Estimates, from a fitted model

Each compound, then its ML-estimated polycrystalline bulk modulus [GPa]
CaPdV1.4P0.6O7: 75
BrN: 7.5
YCrS3: 93
HoTe3Si7: 53
Na3BH6: 18.8
MgAl2: 62
Na0.9Si0.1: 10.2
Ta0.6P0.4 (space group Im-3m, No. 229): 226